Estimates, from a fitted model

# ML-estimated highest Γ-point phonon frequency [wavenumbers]
Sb2FeSe4, 250
Mo0.03S2W0.97, 450
Cs2As3, 280
IrSb2O7, 850
Eu2S3, 280
Dy0.12CuAgS1.88O8, 1200
Mn0.92Ni0.08HO2, 2400
Na17Si4 (F-43m, #216), 250
AlCoNiO4, 720
CaLuTiNbO7, 870
HoGaTeO6, 740
HIO4, 1900
CeKGe2O6, 880
Tl2SrSnSe4, 230
NiC6I2N2F4, 2200
Rb2PtC1.99Al0.01, 1900
CaBGe3 (Pm-3m, #221), 570
GaTeBr7 (Pc, #7), 270
Ni3TeClO3, 640
CrAs8O17, 960
K2NiC2, 1800
CsAu0.1V0.9P2S7, 650
CoPdF6, 560
ZrPd5, 230